Estimates for ideal, clean interfaces

formula	method	remark	interfacial work of separation [J m-2]
MoB2 (01-12) (R-3m)/PdGe (011) (Pnma) interface	ML-predicted r2SCAN+rVV10	-	2.5
VH2 (111) (Fm-3m)/WSe2 (0001) (P63/mmc) interface	ML-predicted r2SCAN+rVV10	this method failed a lab check: work of separation	0.3
BaMoO3 (110) (Pm-3m)/SnO2 (100) (P42/mnm) interface	ML-predicted r2SCAN+rVV10	this method failed a lab check: work of separation	2
Pd (001) on top of Si-terminated Mo5Si3 (110)	ML-predicted r2SCAN+rVV10	this method has passed no lab check, and failed one on pairs that react	4.1
Imma SiB3(100) on F-43m ZnTe(110)	ML-predicted r2SCAN+rVV10	-	1.8
Fm-3m ScAs(100) on Im-3m Fe(110)	ML-predicted r2SCAN+rVV10	-	2.5
Ag (111) (Fm-3m)/Ru7B3 (0001) (P63mc) interface	ML-predicted r2SCAN+rVV10	-	3.1
Ta2C (0001) (P-3m1)/MgS (100) (Fm-3m) interface	ML-predicted r2SCAN+rVV10	this method failed a lab check: work of separation	1.7
ThN (111) (Fm-3m)/W2B (101) (I4/mcm) interface	ML-predicted r2SCAN+rVV10	-	3.9
Ti3Se4 (10-10) (P63/m)/Fe3O4 (110) (Fd-3m) interface	ML-predicted r2SCAN+rVV10	-	2
Pd3Sn (111) (Pm-3m)/MgAl2O4 (111) (Fd-3m) interface	ML-predicted r2SCAN+rVV10	this method failed a lab check: work of separation	2.3
R-3c Ni3C(01-12) on P63/mmc CaIn2P2(0001)	ML-predicted r2SCAN+rVV10	this method failed a lab check: work of separation	3.1
LuS (100) (Fm-3m)/Bi2TeO5 (100) (Aem2) interface	ML-predicted r2SCAN+rVV10	this method failed a lab check: work of separation	1.2
Nb (110) on top of NiSi2 (111)	ML-predicted r2SCAN+rVV10	this method has passed no lab check, and failed one on pairs that react	3.6
Pmmn Cu3Al(001) on P3121 GaPO4(0001)	ML-predicted r2SCAN+rVV10	this method failed a lab check: work of separation	1.9
B13C2 (0001) (R-3m)/TiSi2 (010) (Fddd) interface	ML-predicted r2SCAN+rVV10	-	3.4
BeSiN2 (010) (Pna21)/Ca2Ge (100) (Pnma) interface	ML-predicted r2SCAN+rVV10	-	1.8
BaNb4O6 (001) (P4/mmm)/CdSnP2 (100) (I-42d) interface	ML-predicted r2SCAN+rVV10	this method failed a lab check: work of separation	0.7
Mo2C (010) (Pbcn)/LaSn3 (110) (Pm-3m) interface	ML-predicted r2SCAN+rVV10	-	2.8
LiGa (110) (Fd-3m)/ScB12 (110) (Fm-3m) interface	ML-predicted r2SCAN+rVV10	-	2.7
Si (100) (Fd-3m)/KTaO3 (100) (Pm-3m) interface	ML-predicted r2SCAN+rVV10	-	1.6
TiH2 (101) (I4/mmm)/LaRu2 (100) (Fd-3m) interface	ML-predicted r2SCAN+rVV10	-	2.8
Zr2Ni (211) (I4/mcm)/MgSb2O6 (100) (P42/mnm) interface	ML-predicted r2SCAN+rVV10	this method failed a lab check: work of separation	4.8
CaTe (100) (Fm-3m)/CsHgF3 (100) (Pm-3m) interface	ML-predicted r2SCAN+rVV10	-	1.6